Estimates, from a fitted model

For each compound: ML-estimated energy gap [electronvolts]; ML-estimated energy of formation [eV/atom]
AgInO1.34Se0.66, 1.2, -0.99
Ba2Ti0.1Ru0.9O4 [No. 139], 0.52, -2.46
LiBi(NO3)4 [No. 2], 3.6, -0.58
LiNbY0.003In0.0046O3, 3.9, -2.78
CaAg2GeSe4, 1.4, -0.72
Ta2AgAsS10, 1.7, -0.55
SrZnTe2, 1.7, -1.18
RbB5PbO9, 3.1, -2.44
Rb4BiSb3Se7, 0.9, -0.74
Y14.95LuB0.05O24, 5.7, -3.94
Mg2Si0.9Ge0.1O4, 7.9, -3.15
Sn0.22Ca0.78S, 2.4, -1.96
SiBi3S2 [No. 71], 0.47, -0.32
Ho2Cd0.3Zn0.7S4, 2.6, -1.93
AgAl0.92Fe0.08O2, 3.0, -2.16
CoI1.88W0.12, 2.5, -0.28
Hg0.4Cd0.6Te, 0.56, -0.36
Sr2Ni0.34Zn0.66TeO6, 3.9, -2.29
MgTe0.8S0.2 [No. 225], 3.4, -1.17
Ba4S3Se, 3.5, -2.39
As3Os2 [Pbcn], 0.73, -0.23
ZrIrSb0.64Te0.36, 1.4, -1.00
Ba3As2Te9, 0.79, -0.86
Li2Al2SiS6, 4.4, -1.31
Al0.57Ga0.43As, 2.1, -0.52
Zr1.31Ta0.69N3.03O0.12, 1.8, -1.59
Bi1.78Sb0.22Te3, 0.17, -0.16
BaTi3ZnTe5H12, 1.2, -0.45
KBaB4.98La0.02O9, 4.1, -2.78
ZnS1.84HgTe0.16, 1.5, -0.57
HoCrMoO6, 1.8, -2.68
Ba3V2(SO4)4, 2.6, -2.34